# Machine-learning estimates for materials that may not exist (not simulated directly)

ML-r2SCAN meta-GGA run on Zr3TeO8 (Pca2_1), temperature: 300 K finished: isotopically pure lattice thermal conductivity = 2.8 W/m·K
ML-r2SCAN+rVV10 run on TaCoNiZn (I-4m2), (103) face finished: specific surface energy = 2.8 J m⁻²
ML-r2SCAN+U run on SrSnV2WO11 (Cc), W and Sn on each other's sites, charge: 0 finished: energy cost of swapping two nearby atoms = 1.6 eV
ML-r2SCAN meta-GGA run on ScTaCo4 (Cm) finished: predicted energy gap = 0.0 eV